Predictions of a model fitted to DFT for possibly hypothetical materials.

| formula | space group | theory | incompressibility [GPa] |
|---|---|---|---|
| Mn3Ni5 | Cmmm | ML-r2SCAN | 170 |
| scandium titanium platinum silicide (ScTi3Pt4Si4) | P2/c | ML-LDA | 197 |
| ordered Hf0.5Zr0.5As | P-3m1 | ML-r2SCAN | 127 |
| Ta2VO3(AsO4)3 | Cc | ML-r2SCAN+D4 | 62 |
| ZrNi2Pt | Cmcm | ML-r2SCAN | 204 |
| intermetallic HfTa5Mo6 | Immm | ML-r2SCAN | 226 |
| rubidium potassium gold oxide (Rb2K4AuO) | I-4m2 | ML-r2SCAN | 9 |
| aluminum neptunium telluride (AlNpTe3) | R3m | ML-r2SCAN+rVV10 | 30 |
| intermetallic Ni3Sr2Al | P-3m1 | ML-r2SCAN | 50 |
| nickel sulfide (Ni11S24) | P2/m | ML-r2SCAN | 76 |
| Sc5Fe5As2P3 | C222 | ML-r2SCAN | 113 |
| CaLaCuAl7 | P4mm | ML-r2SCAN | 74 |
| technetium carbide (Tc3C2) | P6_3/mmc | ML-r2SCAN | 367 |
| Rh3O4F | C2/c | ML-r2SCAN | 188 |
| Mg7H26Pd2W2 | P2_1/m | ML-r2SCAN | 51 |
| CuInTi4S8 | I-4m2 | ML-r2SCAN | 85 |
| intermetallic Zn2MoPd | P4/nmm | ML-r2SCAN | 160 |
| GdHf7HO15 | P1 | ML-r2SCAN | 193 |
| manganese iron germanide (Mn3FeGe3) | Pmma | ML-r2SCAN | 97 |
| K3Nb3BO10 | P1 | ML-r2SCAN | 141 |
| Ti2Ge3As | Pmma | ML-PBEsol | 123 |
| Mg4P2ICl | C2 | ML-r2SCAN+rVV10 | 35 |
| intermetallic Ba7In11Bi8 | Fmmm | ML-r2SCAN | 33 |
| calcium iron iridium carbide (Ca3FeIr2C6) | P-1 | ML-r2SCAN | 118 |